compound, symmetry, method, universal anisotropy
Ti8Mo, "I4/mmm, No. 139", ML-r2SCAN, 1.65
La2ZnSi3, "Fmmm, No. 69", ML-r2SCAN, 0.195
InBW2O8, "P-3m1, No. 164", ML-r2SCAN+U, 2.01
Mg2AuSb, "P4/mmm, No. 123", ML-r2SCAN, 3.7